Learned estimates of DFT results for real and hypothetical materials.

tetragonal ZrRu2W2O13 [I-4m2, No. 119], (1 1 0) facet; ML-DFT-r2SCAN; work function: 6.44 eV
tetragonal KLiMgSbP [P4/nmm, No. 129]; ML-DFT-r2SCAN; formation energy: -0.67 eV per atom
Zr2PtGe [P21/m]; ML-DFT-r2SCAN; phonon-limited resistivity at 300 K: 43.2 μΩ cm
triclinic C3H4LiN7O [P-1, No. 2]; ML-DFT-HSE06; predicted band gap: 4.94 eV
amorphous Zn48Sc29Ga23 oxide; ML-r2SCAN+rVV10 (remark: a learned potential made the glass); density: 4.91 g/cm³
crystalline MoNbN2 on amorphous HfSiO4 with 7 O/nm² between them; ML-DFT-r2SCAN (remark: a learned potential made the glass; this method failed a lab check); effective work function: 5.78 eV
tetragonal PdSe (palladium monoselenide) [P42/mnm, No. 136]; ML-DFT-HSE06; predicted band gap: 0.21 eV
Zr2N2Se [P63/mmc], As on Se's site, in the growth that favours it most; ML-r2SCAN with HSE06 band edges (remark: further charges may be stable); formation energy with Fermi level in mid gap: 0.41 eV
BaMgZnGa2N4 [P2/m]; ML-DFT-r2SCAN; shear modulus: 77 GPa
monoclinic RaSi(PO4)2 [C2/m, No. 12], (1 1 0) facet, from the bulk band edges; ML-DFT-HSE06; ionization energy: 9.02 eV
hexagonal BaMg2In4Au11 [P-6, No. 174]; ML-DFT-r2SCAN; plasma frequency: 4.68 eV
junction between Al0.9375Ga0.0625P0.25Sb0.75 and In0.75Al0.25As0.4375P0.5625, strained to InP (001); ML-HSE06 + spin-orbit coupling (remark: this method failed a lab check); electron barrier from the first layer into the second: -0.42 eV
triclinic Al5Si14Ge2Pd35F16 [P1, No. 1]; ML-DFT-r2SCAN; formation energy: -1.27 eV per atom
CaSnTeO6 [P312], (11-22) surface, from the bulk band edges; ML-DFT-HSE06; ionization energy: 8.67 eV
La in Rh at 800 K; ML-DFT-r2SCAN; free energy of segregation to grain boundaries: -1.79 eV
tetragonal CaCdSn2P4 [I-4, No. 82]; ML-DFT-r2SCAN; bulk modulus: 54 GPa